Formula  Space group  Functional  Conduction-band effective mass [m_e]
Cu1 Nb2 O6  C2/m, #12  ML-r2SCAN, without spin-orbit coupling, over all directions  5.4
ordered Cd$_{0.75}$Hg$_{0.25}$S  I-42m, #121  ML-r2SCAN, without spin-orbit coupling, over all directions  0.131
Ca7 Nb2 O24 Ti6  R32, #155  ML-r2SCAN+rVV10  1.21
MgSnAs2O7  P21/c  ML-r2SCAN meta-GGA  1.39
Br6 Mg1 Pb1 Rb2  P2$_{1}$/c, #14  ML-r2SCAN+rVV10  0.70
Ag1 Br4 Na1 Sr1  Imma, #74  ML-r2SCAN+rVV10  0.37
Mg4ZnO5  C2/m  ML-r2SCAN+rVV10  0.36
C$_{12}$H$_{13}$F$_{3}$Y$_{2}$O$_{5}$  P1, #1  ML-r2SCAN+rVV10  6.2
SrAlNO  P63mc  ML-r2SCAN+rVV10, over all directions  0.37
Ga2 Mg1 Mn1 O6  R3, #146  ML-r2SCAN+U  3.8
Na3 O12 Re8 Se4 Tl9  Pnma, #62  ML-r2SCAN meta-GGA  1.21
Fe9 S8  P1, #1  ML-r2SCAN meta-GGA  6.7
Cl5 Cu1 In2 S2 Tl2  P2$_{1}$/m, #11  ML-r2SCAN+rVV10  0.57
NaZnB3O6  P-1  ML-r2SCAN meta-GGA  0.58
Ge2 Na2 O7 Sn2  P-3, #147  ML-r2SCAN meta-GGA  0.55
Au2 Cl5 K3  I-42m, #121  ML-r2SCAN+rVV10  0.75
Br2 O2 Pb3  Pnma, #62  ML-r2SCAN+rVV10  0.56
MgCd5Hg3Se9  I222  ML-r2SCAN+rVV10  0.089
Cl3 Tl1 V1  P6$_{3}$/mmc, #194  ML-r2SCAN+U+rVV10  1.39
Br4 F16 Tb1 Tl1  P-1, #2  ML-r2SCAN+rVV10  3.1
ordered Cs$_{2.5}$Na$_{0.5}$P  Cm, #8  ML-r2SCAN+rVV10  0.30
CaIn9Sb3S7  Cmc21  ML-r2SCAN+rVV10  0.234
Mn3 Ni4 O12 Rh2  P4$_{2}$/mnm, #136  ML-r2SCAN meta-GGA  2.29
Al1 Li1 O6 Sb1 Y1  P1, #1  ML-r2SCAN+rVV10  0.55
B1 Li1 Se4 Zn2  I-4, #82  ML-r2SCAN meta-GGA  0.222
Ag1 Hg1 Se1  C2/m, #12  ML-r2SCAN+rVV10  0.31
O8 Si1 Sr1 V2  C2/m, #12  ML-r2SCAN meta-GGA  3.6
Fr1 H1 P1  P1, #1  ML-r2SCAN+rVV10  0.45
Br2 H6 O6 Sn4  P-1, #2  ML-r2SCAN+rVV10  0.80
F6 Hf1 Sc1  P-1, #2  ML-r2SCAN meta-GGA  3.2
Li6HfTlAg5F26  C2/c  ML-r2SCAN meta-GGA  12.2
Ge3 S2 Se1  P3m1, #156  ML-r2SCAN meta-GGA  0.30